| crystal | symmetry | case | functional | remark | result |
|---|---|---|---|---|---|
| fcc Sn | - | dilute Sr dopant | ML-r2SCAN | - | solution energy relative to the elemental solute -1.10 eV |
| Si0.6875Ge0.3125–Si0.71875Ge0.25Sn0.03125 heterointerface, coherently strained to (110)-oriented Si0.625Ge0.375 | - | - | ML-HSE06 + SOC | this method failed a lab check | valence band offset (Si0.6875Ge0.3125 relative to Si0.71875Ge0.25Sn0.03125) -0.03 eV |
| ZrNi in contact with Si(111), with Ag segregated at the interface | - | - | ML-r2SCAN with HSE06 band edges | this method failed a lab check | electron barrier height 0.39 eV |
| Rb4CaMn3F12 | Im-3m | - | ML-HSE06 | - | estimated band-gap energy 5.36 eV |
| a-Ni62Mo20N18 | - | - | ML-r2SCAN | a learned potential made the glass; the modulus is about 15% above a fully relaxed glass's | elastic modulus (E) 141 GPa |
| YMg3Cu6Ag3 | Imm2 | - | ML-LDA | - | E_f -0.12 eV/atom |
| Bi2MnPtO8 | Imma | - | ML-r2SCAN | - | modulus of elasticity in shear 73 GPa |
| YRh4AlGa2 | P4/mmm | - | ML-r2SCAN | - | estimated band-gap energy 0.00 eV |
| Rh2Ge in contact with Si(110) | - | - | ML-r2SCAN with HSE06 band edges | this method failed a lab check | electron barrier height 0.62 eV |
| a-SiO2-La2O3 (27.4 mol% La2O3, balance SiO2) | - | - | ML-r2SCAN | a learned potential made the glass | ΔE_form -3.30 eV/atom |
| amorphous Ba50Ti50 oxide | - | - | ML-r2SCAN+rVV10 | a learned potential made the glass | elastic modulus (E) 57 GPa |
| H21C19SN7O6 | P21 | - | ML-HSE06 | - | estimated band-gap energy 3.27 eV |
| amorphous Al2O3/Ta2O5-doped WO3 (19 mol% Al2O3 and 3.7 mol% Ta2O5) | - | - | ML-r2SCAN+rVV10 | a learned potential made the glass | mass density (ρ) 5.05 g/cm³ |
| Na2CuAlAs2 | Ibam | - | ML-r2SCAN | without LO-TO splitting | maximum zone-center phonon frequency (no LO-TO splitting) 342 1/cm |
| TmLiSe2 | P212121 | V_{Li}, in the growth regime where the defect forms most readily | ML-r2SCAN with HSE06 band edges | further charges may be stable | E_form (EF at midgap) -0.03 eV |
| SmMoO4Cl(0 0 1) | C2/m | - | ML-r2SCAN | 4f levels left out | ionization potential 8.49 eV |
| amorphous La2O3-doped SiO2 (24.2 mol% La2O3) | - | - | an ML model of a learned potential | - | mass density (ρ) 4.00 g/cm³ |
| bilayer of TaRuTe4 | - | - | ML-r2SCAN+rVV10 | this method failed a lab check | W_sep 0.365 J m-2 |
| Mn2Sn | Pnma | - | ML-r2SCAN | - | average linear thermal expansivity at room temperature 19.9 10⁻⁶/K |
| LaZr2F11 | R3m | - | ML-r2SCAN | without LO-TO splitting | maximum zone-center phonon frequency (no LO-TO splitting) 630 1/cm |
| amorphous Ta2O5 on monolayer WSe2 | - | - | ML-r2SCAN with hybrid band edges | a learned potential made the glass; this method failed a lab check | conduction band discontinuity (Ta2O5 relative to WSe2) 0.24 eV |
| ScGe2(021) deposited on PbBrF(001) | - | - | ML-r2SCAN+rVV10 | this method failed a lab check | ideal work of separation 0.34 J m-2 |
| a-Te74Se17In9 | - | - | ML-r2SCAN | a learned potential made the glass | low-frequency dielectric constant 33.6 |
| CsAg2CuSi2 | C2/m | (001) surface | ML-r2SCAN+rVV10 | - | surface formation energy 0.36 J m-2 |
| Mg5SeS5 | Amm2 | temperature: 300 | ML-r2SCAN | - | mean κ_lat at room temperature with no phonon–isotope scattering (r2SCAN phonon BTE) 4.8 W m⁻¹ K⁻¹ |
| a-SiO2/a-HfO2 interface with B–Ca oxide interlayer (cation ratio 50:50) | - | - | ML-r2SCAN | a learned potential made the glass; this method failed a lab check; the HfO2 is largely crystalline | threshold voltage shift -0.605 V |
| Ta2Ni in contact with BeTe(110) | - | - | ML-r2SCAN | - | interfacial energy per unit area (γ_int) 1.17 J m-2 |
| Ga4Pt3Pb4O13 | Imma | - | ML-r2SCAN | - | E_f -1.40 eV/atom |
| Ba2SrLa3Zr3Sc3O18 | P21/c | - | ML-r2SCAN | - | static dielectric constant 38.5 |
| RbB3O5 | P212121 | - | ML-r2SCAN | - | effective mass of electrons 0.59 m_e |
| Si0.46875Ge0.53125–Sn0.1875Ge0.8125 heterointerface, coherently strained to (001)-oriented Si0.09375Ge0.90625 | - | - | ML-HSE06 + SOC | this method failed a lab check | conduction band offset (Sn0.1875Ge0.8125 relative to Si0.46875Ge0.53125) 0.19 eV |
| In3I2Br | P4/mmm | - | ML-r2SCAN | - | estimated band-gap energy 1.01 eV |